Properties predicted by machine learning for real and hypothetical materials.

Al5GaHo [P4/mmm] by ML-DFT-r2SCAN (remark: 4f moments left out) -> net magnetic moment μ 0.000 μB/atom